At the ML-r2SCAN with HSE06 band edges level, Si(100) with a Sc3CoC4 overlayer, with segregated P (remark: this method failed a lab check) shows a Schottky barrier Φ_n of 0.2 eV. According to ML-r2SCAN+U, Si and V on each other's sites in VSiF6 in R-3 (charge: 0) has a defect formation energy E_form of a closely spaced antisite pair of 5.4 eV. At the ML-r²SCAN level, Cr8Co13As8 (chromium cobalt arsenide) in I-4m2 shows a formation energy from the elements of -0.1 eV per atom. At the ML model of a dielectric-dependent hybrid+SOC level, the LaScO3/PbTi0.25Hf0.75O3 heterojunction, (001) orientation, at the in-plane lattice constant of PrScO3 (remark: this method failed a lab check) shows a hole barrier from LaScO3 into PbHf0.75Ti0.25O3 of -0.9 eV. According to ML-r2SCAN with hybrid band edges, the Lu0.9Zr0.1O1.55/GaAs interface (remark: a learned potential made the glass; this method failed a lab check) has an electron barrier from GaAs into Lu0.9Zr0.1O1.55 of 1.9 eV. At the ML-r2SCAN+rVV10 level, amorphous Ti75Hf14Y11 oxide (remark: a learned potential made the glass) shows a dens. of 5.0 g/cm³. At the ML-r2SCAN+U level, GeW7Si16O48 in C2 shows a formation energy from the elements of -2.7 eV per atom. At the ML-r2SCAN+rVV10 level, amorphous Ga0.84In0.16Ox (remark: a learned potential made the glass) shows a dens. of 5.6 g/cm³. According to ML-r²SCAN, a (001) slab of K2Ta3F9 (potassium tantalum fluoride) in C2/m has an IP of 3.9 eV. According to ML-HSE06, Tl8CaO5 (thallium calcium oxide) in R-3m has a predicted band-gap energy of 1.2 eV. According to ML-HSE06+SOC, the AlSb0.5625As0.4375/Ga0.9375Al0.0625Sb heterojunction, (001) orientation, at the in-plane lattice constant of GaAs (remark: this method failed a lab check) has an electron barrier from AlAs0.4375Sb0.5625 into Al0.0625Ga0.9375Sb of 0.2 eV. At the ML-r2SCAN+rVV10 with HSE06 band edges level, monolayer SnSe supported on graphite (remark: this method failed a lab check) shows a Schottky barrier Φ_n of 1.3 eV. According to ML-r2SCAN+rVV10, Rb2AgSnBr5 (rubidium silver tin bromide) in Cmc2_1 has an electron effective mass of 0.7 m0. According to ML-r2SCAN+rVV10, GeTePd7Se8S7 in P-1 has a rigidity modulus of 22 GPa. According to ML-r²SCAN, amorphous Co0.96Sr0.04 (remark: a learned potential made the glass; the modulus is about 15% above a fully relaxed glass's) has an E of 131 GPa. According to ML-r²SCAN, AgBi2RuO6 (silver bismuth ruthenium oxide) in R3 has a predicted band-gap energy of 0.8 eV. According to ML-r2SCAN+rVV10 with HSE06 band edges, Pnnm OsSb2(101) on P21/m V2O5(001) has a hole barrier from OsSb2 into V2O5 of 2.2 eV. At the ML model of a learned potential level, amorphous As42Al41Sc17 oxide shows a dens. of 3.5 g/cm³. According to ML-HSE06, Mg_Al in Al2O3 (aluminum oxide) in R-3c (remark: further charges may be stable) has a (-1/0) thermodynamic transition level above the valence band edge of 0.7 eV. At the ML-r2SCAN+rVV10 with HSE06 band edges level, Ge2As2Te5(0001) [P-3m1] with a MgCl2(0001) [P-3m1] overlayer shows a hole barrier from MgCl2 into Ge2As2Te5 of -4.3 eV. According to ML-r2SCAN+rVV10, Ta3S2Se2 in P6_3mc has a formation energy from the elements of -1.0 eV per atom. At the ML-r²SCAN level, (Pr,Ti)O_x-inserted amorphous SiO2/HfO2 (inserted cations: 75% Pr, 25% Ti) (remark: a learned potential made the glass; this method failed a lab check; the HfO2 is largely crystalline) shows a change in threshold voltage of -0.46 V. At the ML-r²SCAN level, amorphous Zr0.79La0.21O1.895 (remark: a learned potential made the glass) shows a total dielectric constant (electronic + ionic) of 24. At the ML-r2SCAN+U level, VInBr2F in P4/mmm shows an electron effective mass of 0.4 m0. According to ML-r2SCAN+rVV10, monolayer Sb2Te3 supported on Mo(100) has an unrelaxed separation energy per unit area of 4.1 J/m^2. According to ML-r²SCAN, the (010) surface of WO3 in P21/c has a surface energy σ of 0.7 J/m^2. At the ML-HSE06+SOC level, the Ga0.25In0.75As/Hg0.6875Mg0.3125S0.375Se0.625 heterojunction, (110) orientation, at the in-plane lattice constant of InP (remark: this method failed a lab check) shows an electron barrier from In0.75Ga0.25As into Hg0.6875Mg0.3125S0.375Se0.625 of -0.3 eV. At the ML-r2SCAN+rVV10 level, HgZnAs4 (mercury zinc arsenide) in C2 shows a rigidity modulus of 23 GPa. At the ML-r2SCAN+rVV10 level, a film of TiW(100) [Fd-3m] [bcc (100)] on Be2C(111) [Fm-3m] (remark: this method failed a lab check) shows an interface separation energy of 2.5 J/m^2. At the ML-r2SCAN+rVV10 level, the TaMnTe3 homobilayer (remark: this method failed a lab check) shows a separation work of 0.33 J/m^2. At the ML-r2SCAN+rVV10 level, a film of ZrIr3(110) [Pm-3m] on YPt3(100) [Pm-3m] (remark: this method failed a lab check) shows an interface separation energy of 5.2 J/m^2. At the ML-r²SCAN level, a (101) slab of NiPO3 in P1 shows a surface energy σ of 0.7 J/m^2.